Surrogate-model predictions

Task: estimate the surrogate r2SCAN result for Ga_Zr bound to a nearest-neighbour Zr vacancy in the -5 charge state in tetragonal ZrO2.
Answer: migration barrier 2.43 eV

Q: What does ML-predicted HSE06 give for one C atom in place of a host O atom with the C-on-In substitution as its nearest neighbour in cubic In2O3?
A: The fixed-charge binding energy for C_In(+1) + C_O(+4) + e⁻ → C_In–C_O(+4) is 2.88 eV.

Task: estimate the surrogate HSE06 result for mobile interstitial Pd [+2] in BeO (wurtzite).
Answer: migration barrier 1.54 eV

Q: What does ML-HSE06 give for a nearest-neighbor pair of substitutional magnesium on the boron sublattice and iron substituting for boron in h-BN?
A: The binding energy (Fermi level at the conduction band's bottom) is -0.42 eV.

Q: What does ML-predicted r2SCAN give for the -4 state of Cd(Al) diffusing via V(Al) in AlN (P63mc) (wurtzite)?
A: The diffusion barrier is 2.37 eV.

Q: What does ML-HSE06 give for Sc substituting for Hf next to a single In atom replacing Hf in HfO2 (Pca21) (remark: shallow levels aren't counted)?
A: The E(+1/0) − E_VBM is 0.48 eV.

Task: estimate the ML-HSE06 result for the Sr-on-In substitution as a nearest neighbour of Sr occupying one In site in zinc-blende InP (F-43m).
Answer: pair binding energy (Sr_In(-1) + Sr_In(-1) → Sr_In–Sr_In(-2)) -0.33 eV

Task: estimate the surrogate HSE06 result for Y at a site normally held by Zr in the first coordination shell of an extra Li atom between lattice sites in HfZrO4 (Pc) (an ordered alloy) (remark: shallow levels aren't counted).
Answer: (0/-2) level measured from the valence band maximum 5.33 eV

Q: What does estimated r2SCAN give for Br on O moving with a neighbouring V_O [+1] in anatase TiO2?
A: The diffusion barrier is 2.68 eV.

Task: estimate the ML-HSE06 result for the Mg-on-Zn substitution paired with Se substituting for O at nearest-neighbour distance in wurtzite ZnO (P63mc).
Answer: binding energy (positive if they attract) (Mg_Zn(0) + Se_O(+2) → Mg_Zn–Se_O(+2)) -0.14 eV

Q: What does surrogate HSE06 give for an interstitial Ni atom and F on the O sublattice side by side in B1 MgO?
A: The binding energy, neutral complex from neutral partners is 0.63 eV.

Q: What does ML-estimated HSE06 give for a single B atom replacing Si in the first coordination shell of a single Fe atom replacing Si in α-quartz SiO2 (P3221) (remark: shallow levels aren't counted)?
A: The transition level below conduction band (0/-1) is 5.49 eV.